Approximate values from a learned model for real and hypothetical materials

1. ZnCdSe (Zn fraction 0.125)/CdSTe (Te fraction 0.0625) heterojunction (substrate: InP(110)): ML-HSE06+SOC (remark: this method failed a lab check) E<sub>c</sub>(second layer) - E<sub>c</sub>(first layer) 0.01 eV
2. Rb3ScPa2Te6 [C2/m]: ML-r²SCAN+rVV10 enthalpy of formation -1.26 eV atom⁻¹
3. single-layer phosphorene/TaS<sub>2</sub> interface: ML-r²SCAN+rVV10 with HSE06 band edges (remark: this method failed a lab check) electron Schottky barrier 1.36 eV
4. FeRh3O6 [R3], neutral O vacancy, O-rich: ML-r²SCAN+U formation enthalpy 3.42 eV
5. dithorium triselenide [Cc]: ML-r²SCAN plasma frequency ω<sub>p</sub> 1.95 eV
6. amorphous N<sub>27</sub>H<sub>73</sub> (ρ = 2.229 g/cm³): ML-r²SCAN+rVV10 (remark: a learned potential made the glass) energy of formation from the elements -0.30 eV atom⁻¹
7. AlGa<sub>2</sub>P<sub>9</sub>Te<sub>9</sub> [P6<sub>3</sub>mc]: ML-HSE high-frequency dielectric constant 9.2
8. CN<sub>3</sub>P [I2<sub>1</sub>2<sub>1</sub>2<sub>1</sub>]: ML-HSE (remark: without LO-TO splitting) ω<sub>max</sub>(Γ) 2254 cm⁻¹
9. film of CdSe (110) [F-43m] on RbPrSe<sub>2</sub> (10-14) [R-3m]: ML-r²SCAN+rVV10 with HSE06 band edges (remark: 4f levels left out) E<sub>v</sub>(film) - E<sub>v</sub>(substrate) 0.06 eV
10. Au (111) [Fm-3m]/KZnF<sub>3</sub> (110) [Pm-3m] interface: ML-r²SCAN+rVV10 with HSE06 band edges (remark: this method failed a lab check) electron Schottky barrier 2.44 eV
11. AgF<sub>4</sub>Y [P4/nbm]: ML-r²SCAN enthalpy of formation -3.34 eV atom⁻¹
12. CdS0.0625Se0.9375/In0.875Al0.125As0.0625P0.9375 on AlAs0.9375P0.0625(001): ML-HSE06+SOC (remark: this method failed a lab check) E<sub>v</sub>(first layer) - E<sub>v</sub>(second layer) -0.24 eV
13. Rh14IrGa [Amm2]: ML-r²SCAN estimated band gap 0.00 eV
14. Al<sub>2</sub>HfTa [P6<sub>3</sub>/mmc]: ML-r²SCAN, from the Fermi surface mean free-carrier plasma frequency ω<sub>pl</sub> 3.98 eV
15. AgCuSiTe<sub>3</sub>(010) slab [Cc]: ML-r²SCAN+rVV10 ionisation energy 5.01 eV
16. film of RbSmS<sub>2</sub> (10-14) [R-3m] on CsBr (110) [Pm-3m]: ML-r²SCAN+rVV10 with HSE06 band edges (remark: 4f levels left out) E<sub>v</sub>(film) - E<sub>v</sub>(substrate) 1.36 eV
17. WGe<sub>2</sub>/AlGaN<sub>2</sub> (000-1) interface: ML-r²SCAN interface energy E<sub>int</sub> 2.13 J m⁻²
18. ZrIr<sub>3</sub>/4H-SiC (000-1) interface: ML-r²SCAN with HSE06 band edges (remark: this method failed a lab check) electron Schottky barrier 1.26 eV
19. amorphous Fe55Te45: ML-r²SCAN+rVV10 (remark: a learned potential made the glass) density 6.36 g cm⁻³
20. Nb3Si [P42/n], (100) surface: ML-r²SCAN vacuum work function 3.89 eV
21. BaCd<sub>2</sub>O<sub>8</sub>V<sub>2</sub>(01-15) slab [R-3]: ML-r²SCAN+U E<sub>surf</sub> 0.61 J m⁻²
22. Al<sub>2</sub>LaPd<sub>2</sub>(110) slab [I4/mmm]: ML-r²SCAN vacuum work function 3.68 eV
23. Mn3Al3ZnAg8Sb [Pm]: ML-r²SCAN estimated band gap 0.00 eV
24. Ba2MnTaO6 [C2/c]: ML-r²SCAN+U and HSE06 static k value 28.1
25. MnTe homobilayer: ML-r²SCAN+rVV10 (remark: this method failed a lab check) work of separation 0.318 J m⁻²
26. Cs<sub>2</sub>I<sub>6</sub>LuNa [Fm-3m]: ML-r²SCAN+rVV10 estimated band gap 3.81 eV
27. LiSe<sub>2</sub>Si [P-1]: ML-r²SCAN ion-clamped dielectric constant (r²SCAN) 5.53
28. film of Sr<sub>3</sub>P<sub>4</sub> (110) [Fdd2] on CsCl (100) [Pm-3m]: ML-r²SCAN+rVV10 with HSE06 band edges E<sub>v</sub>(film) - E<sub>v</sub>(substrate) 3.96 eV
29. amorphous C<sub>36</sub>S<sub>64</sub>: ML-r²SCAN (remark: a learned potential made the glass) ε(0) 4.94
30. sodium metaantimonite [Pbcm]: ML-HSE estimated band gap 3.60 eV
31. AlSe<sub>2</sub> [Pa-3]: ML-GGA-PBEsol estimated band gap 0.00 eV
32. O<sub>16</sub>ThTi<sub>2</sub>Zr<sub>5</sub>(110) slab [P-42m]: ML-r²SCAN E<sub>surf</sub> 1.27 J m⁻²